# ML estimates for possibly hypothetical materials (not first-principles results)

ML-r2SCAN+rVV10 gives Cs$_{2}$Cu$_{2}$CrS$_{4}$ (P4$_{2}$/mcm) (temperature: 300) a κ$_{L}$ (avg., isotopically pure, 300 K, r2SCAN-BTE) of 1.63 W/mK.

ML-DD-r2SCANH with spin-orbit coupling predicts that Ta3NbI4O8 (P-1) has an estimated bandgap energy of 1.75 eV.

ML-r²SCAN predicts that LaZrSi (P4/nmm) has a plasma energy ħω_p of 2.84 eV.

ML-r²SCAN predicts that NaBa$_{2}$SiO$_{4}$F (I4/mcm) has an estimated bandgap energy of 5.20 eV.

ML-r2SCAN+rVV10 gives the (011) surface of K2LiGaP2 (Ibam) (from the bulk band edges) an ionization potential (IP) of 3.85 eV.

ML-r2SCAN+rVV10 gives YSc$_{7}$Te$_{2}$Au$_{6}$S$_{16}$ (P$\bar{1}$) (temperature: 300) a κ$_{L}$ (avg., isotopically pure, 300 K, r2SCAN-BTE) of 1.08 W/mK.

ML-r²SCAN predicts that a-InGaSiO$_{x}$ (In:Ga:Si = 71:25:4) (remark: a learned potential made the glass) has a static dielectric constant of 14.7.

ML-r²SCAN gives AuTi on amorphous SiO2 (remark: a learned potential made the glass; this method failed a lab check) an effective workfunction Φ$_{eff}$ of 4.13 eV.

ML-r2SCAN+rVV10 with HSE06 band edges gives Pm-3n V3Ge(100) on I41/a CaWO4(001) (remark: this method failed a lab check) a barrier height Φ$_{Bn}$ of 0.90 eV.

ML-r²SCAN predicts that Ba6NiZn (P-31c) has a bulk modulus K of 11.1 GPa.

ML-RPBE gives the (0 0 1) surface of ThCo$_{2}$Ga (Pmma) a DFT-RPBE adsorption energy E$_{ads}$ of H of -0.25 eV.

ML-r²SCAN gives Bi3ScO6 (P21/c) an ion-clamped dielectric constant of 6.37.

ML-r²SCAN predicts that BaLa$_{2}$Mg$_{9}$ (R$\bar{3}$m) has an estimated bandgap energy of 0.00 eV.

ML-r2SCAN+rVV10 with HSE06 band edges gives a NdSb (100)/ZrSe$_{3}$ (001) stack (remark: this method failed a lab check; 4f levels left out) a barrier height Φ$_{Bn}$ of 0.20 eV.

ML-HSE06 gives the (1 2 0) surface of Y$_{3}$O$_{4}$I (Amm2) (from the bulk band edges) an ionization potential (IP) of 5.81 eV.

ML-r²SCAN gives Er2CoGa8 (P4/mmm) a shear modulus of 54 GPa.